{"formula": "Zn3GaCr8S16", "sg": "R3m", "case": "(11-20) face", "xc": "ML-DFT-r2SCAN", "surface energy [J/m2]": 0.9}
{"formula": "amorphous Y2O3-SiO2 (molar ratio 49.3:50.7)", "xc": "ML-DFT-HSE06", "remark": "a learned potential made the glass", "predicted gap with tail states [eV]": 5.4}
{"formula": "Ag3BO3", "sg": "R-3c", "case": "Sr on Ag's site", "xc": "ML-DFT-HSE06", "remark": "further charges may be stable", "transition level above valence band (+1/0) [eV]": 2.1}
{"formula": "amorphous As30Se29Ge28Te13", "xc": "ML-r2SCAN+rVV10", "remark": "a learned potential made the glass", "formation energy [eV/atom]": 0.0}
{"formula": "barium in silver at 850 K", "xc": "ML-DFT-r2SCAN", "free energy of segregation to grain boundaries [eV]": -1.3}
{"formula": "GaTl2P3", "sg": "Cc", "case": "Co-for-Ga substitution", "xc": "an ML model of the study of a defect (r2SCAN, against HSE06's band edges, with one trapped carrier's self-interaction removed)", "remark": "further charges may be stable", "defect's formation energy in mid-gap, under the growth that favours it [eV]": 1.6}
{"formula": "amorphous SiO2-ZnO-GeO2 (molar ratio 45:33:22)", "xc": "ML-DFT-r2SCAN", "remark": "a learned potential made the glass", "static dielectric constant": 6.7}
{"formula": "amorphous Te90As5Ga5", "xc": "ML-r2SCAN with HSE06's shift", "remark": "a learned potential made the glass; this method failed a lab check", "predicted Tauc gap [eV]": 0.5}
{"formula": "orthorhombic LiC(101)/cubic magnesium silicide (110) stack", "xc": "ML-r2SCAN+rVV10", "remark": "this method failed a lab check", "work of separation [J/m²]": 0.7}
{"formula": "TeC5", "sg": "C2", "case": "F on C's site", "xc": "ML-DFT-HSE06", "remark": "further charges may be stable", "transition level above valence band (+1/0) [eV]": 0.5}
{"formula": "CdCl2·Cu2O", "sg": "C2/m", "xc": "ML-r2SCAN+rVV10", "formation energy [eV/atom]": -0.9}
{"formula": "EuBr2F", "sg": "P63/mmc", "xc": "ML-HSEsol", "predicted band gap [eV]": 0.9}
{"formula": "Cu15Nb2V3S20", "sg": "P-42m", "case": "vacancy on the S sublattice", "xc": "ML-DD-RSH-CAM", "remark": "further charges may be stable", "transition level above valence band (+1/0) [eV]": 1.2}
{"formula": "tin(100) deposited on aluminum phosphate (10−12)", "xc": "ML-r2SCAN+rVV10 with HSE06 band edges", "electron barrier [eV]": 2.7}
{"formula": "Gd3In9Ga2Sb2Te24", "sg": "P-31c", "case": "(3-1-21) face", "xc": "ML-r2SCAN+rVV10", "ionization potential [eV]": 5.3}
{"formula": "Al0.3125Ga0.6875N/In0.25Al0.125Ga0.625N on GaN(0001)", "xc": "ML-HSE06 + spin-orbit coupling", "remark": "this method failed a lab check", "electron barrier from the first layer into the second [eV]": -0.9}